Machine-learning estimates, not calculations

[ML-r2SCAN+rVV10] Pm-3m TlBr(110) on top of P4mm PbTiO3(100): work of separation = 0.7 J/m²
[ML-r2SCAN+rVV10] R-3m Ba3As2O8(0001) on top of P-3m1 MgCl2(0001): work of separation = 0.2 J/m²
[ML-r2SCAN+rVV10] Imm2 Cu2GeTe3(121) on top of P-3m1 BaMg2Sb2(0001) (remark: this method failed a lab check: work of separation): work of separation = 0.6 J/m²
[ML-r2SCAN+rVV10] Fd-3m Bi2Ru2O7(111) on top of P3_121 IrGe4(0001): work of separation = 2.1 J/m²
[ML-r2SCAN+rVV10] Fdd2 Y3Ge5(011) on top of Pm-3m NbRh3(110): work of separation = 4.3 J/m²
[ML-r2SCAN+rVV10] Pm-3m TiRu(100) on Pnma Fe3C(110): work of separation = 4.5 J/m²
[ML-r2SCAN+rVV10] Cmcm TaB(111) on top of F-43m CdTe(110) (remark: this method failed a lab check: work of separation): work of separation = 1.3 J/m²
[ML-r2SCAN+rVV10] P-42_1c Pd4Se(001) on top of Fm-3m ScSe(100): work of separation = 2.8 J/m²
[ML-r2SCAN+rVV10] Pm-3m FeNi3(110) on top of P4/mmm MnPt(110): work of separation = 3.9 J/m²
[ML-r2SCAN+rVV10] RuAl(110)/rutile-structured SiO2(110) interface (remark: this method failed a lab check: a work of adhesion's change between two substrates): work of separation = 1 J/m²
[ML-r2SCAN+rVV10] Fm-3m ScB12(100) on top of P6_3mc InN(10-10) (remark: this method failed a lab check: work of separation): work of separation = 2.5 J/m²
[ML-r2SCAN+rVV10] Pm-3m HfRu(110) on top of P4_12_12 TeO2(101) (remark: this method failed a lab check: work of separation): work of separation = 2.8 J/m²